* CaMg4Te5 in C2/m: ML-r2SCAN estimated VBM–CBM gap 1.8 eV
* Tl (0001) on a tungsten carbide-type MoC (10−10) substrate: ML-r2SCAN+rVV10 (remark: this method failed a lab check) ideal work of separation (W_sep) 1.6 J m⁻²
* GaCrF6 in P21, #4: ML-r2SCAN+U and HSE06 high-frequency dielectric constant 2.4
* Al3GaTe2 in Immm: ML-HSE06 estimated VBM–CBM gap 0.0 eV
* GaN/CdZnO (Cd content 25%) on Mg0.125Zn0.875O(10−10): ML-HSE06 with spin–orbit coupling (remark: this method failed a lab check) valence band offset Ev(GaN) − Ev(Cd0.25Zn0.75O) -0.1 eV
* Y2K2O in P-3m1, #164, (01-13) surface: ML-r2SCAN+rVV10 WF 2.6 eV
* Ba14Nb6O29 in P1: ML-r2SCAN enthalpy of formation -3.1 eV/atom
* FrEr3Mg3CdGa4 in P63mc: ML-r2SCAN ρ(300 K) 45 μΩ cm